Machine-learning estimates, not calculations

compound & theory & ideal work of separation [J/m²] \\
\hline
palmierite-type barium orthovanadate (01-12)/orthorhombic calcium stannate (001) junction & ML-r²SCAN+rVV10 & 1.24 \\